Q: What does ML-DFT-r2SCAN give for Ir14Pt7Br30 (No. 12)?
A: The magnetisation is 0.009 T.